ML-HSE06 gives Zn3TeO6 (P21/c) an estimated band gap Eg of 3.34 eV.
ML-r²SCAN predicts that amorphous As50Mg32Y18 oxide (remark: a learned potential made the glass) has an estimated electronic band gap taking tail states into account of 3.66 eV.
ML-r2SCAN+rVV10 predicts that the Ti₃Al(101̄0) [P6₃/mmc]/InSe(0001) [P6₃/mmc] interface (remark: this method failed a lab check) has a work of separation per unit area of 1.98 J/m².
ML-HSE06 predicts that Rb₂Mg₃GeAs₄ (C222) has an estimated band gap Eg of 1.14 eV.
ML-r²SCAN predicts that the (130) surface of LaRh2Si2 (P21/c) has a γ_surf of 1.44 J/m².
ML-HSE06+SOC predicts that AlGaAs (Al fraction 0.75)/AlAsSb (Sb fraction 0.0625) (substrate: AlAs(001)) (remark: this method failed a lab check) has a CBO (AlAs₀.₉₃₇₅Sb₀.₀₆₂₅ relative to Al₀.₇₅Ga₀.₂₅As) of -0.15 eV.
ML-r2SCAN+U, with HSE06's ε∞ predicts that C₇H₉CoNO₇ (P1̄) has an εs of 4.72.
ML-PBEsol gives La₄MgSiNiO₁₀ (P2₁/c) an estimated band gap Eg of 1.95 eV.
ML-r2SCAN with HSE06 band edges gives Hf incorporated on the Ti sublattice (Hf_Ti) in titanium dioxide (TiO₂) (C2/m) (remark: further charges may be stable) a transition level ε(0/-) measured from the VBM of 4.46 eV.
ML-HSE06+SOC gives ZnCdSe (Zn fraction 0.625)/In₀.₁₂₅Al₀.₈₇₅As₀.₅₆₂₅Sb₀.₄₃₇₅ (substrate: GaSb(001)) (remark: this method failed a lab check) a CBO (In₀.₁₂₅Al₀.₈₇₅As₀.₅₆₂₅Sb₀.₄₃₇₅ relative to Zn₀.₆₂₅Cd₀.₃₇₅Se) of 0.70 eV.
ML-r2SCAN+rVV10 gives Li₃AlIn₂Se₆(111̄) surface (P2₁/m) a γ_surf of 0.44 J/m².
ML-r2SCAN+rVV10 gives CaCu₈As₄(310) surface (I4/m) a work function of 4.60 eV.